Surrogate-model predictions

compound	theory	remark	result
CrGeTe3(0001) covered by hexagonal CdS(10-10)	ML-predicted r2SCAN+rVV10	-	interface separation energy 0.33 J m-2
Os(0001) on KCl(110) (rock salt structure)	ML-predicted r2SCAN+rVV10	this method failed a lab check: a work of adhesion's change between two substrates	work of interfacial separation per unit area 0.58 J m-2
Cmcm ScGe2(010) on Fd-3m LiZn(111)	ML-predicted r2SCAN+rVV10	-	interface separation energy 1.49 J m-2
P4/mmm CuAu(001) on P-3m1 SiTe2(01-11)	ML-predicted r2SCAN+rVV10	-	interface separation energy 1.93 J m-2
NiCl2(0001) covered by TmTl(111)	ML-predicted r2SCAN+rVV10	this method failed a lab check: work of separation	interface separation energy 0.99 J m-2
Im-3m Nb(100) on Pbam Pb3O4(100)	ML-predicted r2SCAN+rVV10	this method failed a lab check: work of separation	interface separation energy 3.97 J m-2
Ni2In3(0001) covered by LaGa2(0001)	ML-predicted r2SCAN+rVV10	-	interface separation energy 2.6 J m-2
TaN(10-10) (P-6m2) covered by ZrW2(100)	ML-predicted r2SCAN+rVV10	-	interface separation energy 3.31 J m-2
PdSi(101) covered by Mo(100)	ML-predicted r2SCAN+rVV10	-	interface separation energy 4.13 J m-2
Hf3AlN(010) covered by Nb(110)	ML-predicted r2SCAN+rVV10	-	interface separation energy 3.99 J m-2
LuPd(100) covered by Sc3InN(110)	ML-predicted r2SCAN+rVV10	-	interface separation energy 2.48 J m-2
Al(001) on W2C(101) (ζ-Fe2N structure)	ML-predicted r2SCAN+rVV10	this method has passed no lab check, and failed one on pairs that react	work of interfacial separation per unit area 3.69 J m-2